Machine-learning estimates, not calculations

CuAu-I-type MnPt(001) covered by hexagonal Co(10-10) by estimated r2SCAN+rVV10 -> work of separation (WoS) 4.3 J/m^2
B3 BeTe(110) covered by trigonal Ta2C(01-11) by estimated r2SCAN+rVV10 (remark: this method failed a lab check: work of separation) -> work of separation (WoS) 1.7 J/m^2
tetragonal Hf2Si(101) covered by tetragonal TiH2(101) by estimated r2SCAN+rVV10 -> work of separation (WoS) 2.4 J/m^2
Zr(0001) bonded to β-silicon nitride-structured Si3N4(0001) by estimated r2SCAN+rVV10 (remark: this method failed its lab check) -> interfacial cleavage energy 3.6 J/m^2
cubic Si(110) covered by rhombohedral Zr3O(10-11) by estimated r2SCAN+rVV10 (remark: this method failed a lab check: work of separation) -> work of separation (WoS) 3.6 J/m^2
trigonal Ge2Sb2Te5(0001) covered by tetragonal FePt(100) by estimated r2SCAN+rVV10 (remark: this method failed a lab check: work of separation) -> work of separation (WoS) 1.6 J/m^2
orthorhombic InGaN2(010) [wurtzite (10-10)] covered by orthorhombic Si2N2O(100) by estimated r2SCAN+rVV10 -> work of separation (WoS) 2.6 J/m^2
cubic LuMg(100) covered by orthorhombic CrB(010) by estimated r2SCAN+rVV10 -> work of separation (WoS) 3.4 J/m^2
hexagonal V2AlC(0001) covered by hexagonal TaSi2(0001) by estimated r2SCAN+rVV10 -> work of separation (WoS) 5.8 J/m^2
tetragonal Dy2O2Te(101) covered by body-centered cubic W(110) by estimated r2SCAN+rVV10 (remark: this method failed a lab check: work of separation) -> work of separation (WoS) 1.7 J/m^2
F-43m CdTe(110) on Pnma Bi2S3(100) by estimated r2SCAN+rVV10 -> work of separation (WoS) 0.2 J/m^2
hexagonal SrCuAs(10-10) covered by cubic Ir3Ge7(100) by estimated r2SCAN+rVV10 (remark: this method failed a lab check: work of separation) -> work of separation (WoS) 1.7 J/m^2
F-43m SiC(110) on Fm-3m Na2Te(110) by estimated r2SCAN+rVV10 -> work of separation (WoS) 0.9 J/m^2
cubic InSb(110) covered by tetragonal NbP(001) by estimated r2SCAN+rVV10 (remark: this method failed a lab check: work of separation) -> work of separation (WoS) 2.4 J/m^2
Ga(010) on Ta2O5(110) (B-type pentoxide structure) by estimated r2SCAN+rVV10 (remark: this method failed a lab check: a work of adhesion's change between two substrates) -> interfacial cleavage energy 0.9 J/m^2
Be(0001) bonded to Si-terminated Mo3Si(110) by estimated r2SCAN+rVV10 (remark: this method has passed no lab check, and failed one on pairs that react) -> interfacial cleavage energy 2.8 J/m^2